# Predictions of a model fitted to DFT for possibly hypothetical materials

Crystal & Space group & Functional & Absorptive part of the interband relative permittivity at 5 eV \\
\hline
Rh$_{2}$TaPt & P4/mmm, tetragonal & ML-r2SCAN & 9.9 \\
Sr$_{2}$SnSb$_{2}$AsIr$_{4}$ & P3, trigonal & ML-r2SCAN & 7.63 \\
Ni$_{6}$PtCu & Fm$\bar{3}$m, cubic & ML-r2SCAN & 5.13 \\
MgZr2Pt3 & P-3m1 & ML-r2SCAN & 12.0 \\